# Surrogate-model predictions for possibly hypothetical materials (not simulated directly)

According to ML-DFT-r2SCAN, a-Al₄₃.₂O₄₀.₉N₁₅.₉ (remark: a learned potential made the glass) has a static dielectric constant of 9.0.